Properties predicted by machine learning (not first-principles results)

## PbLa₂S₄ (I4̄2d), (100) surface
ML-DFT-r2SCAN results
IP: 5.01 eV

## KMgIn₂Cl₅ (C2), (100) surface
ML-DFT-r2SCAN results
IP: 5.78 eV

## PdRuSbO₆ (P4₂nm), (100) surface
ML-r2SCAN+U results
IP: 6.73 eV

## MgInRhO₄ (P4₁22), (110) surface
ML-DFT-r2SCAN results
IP: 4.67 eV

## In2WO6 (P212121), (001) surface
ML-DFT-r2SCAN results
IP: 7.29 eV

## RaTm₂O₄ (Cmcm), (130) surface
ML-DFT-r2SCAN results
remark: 4f levels left out
IP: 3.96 eV

## LiCdInS₃ (C222), (001) surface
ML-r2SCAN+rVV10 results
IP: 5.97 eV

## Ba₃Al₃Sn₂SbO₁₄ (P321), (101̄0) surface
ML-DFT-r2SCAN results
IP: 5.52 eV

## Na4PdI6 (P4/mnc), (101) surface
ML-r2SCAN+rVV10 results
IP: 5.73 eV

## Na₂Li₂HfO₄ (P4₂/mcm), (100) surface
ML-DFT-r2SCAN results
IP: 4.57 eV

## C₂₄H₁₆N₂ (Cm), (101̄) surface
ML-r2SCAN+rVV10 results
IP: 5.15 eV

## RbTaN2 (I-42d), (001) surface
ML-DFT-r2SCAN results
IP: 3.01 eV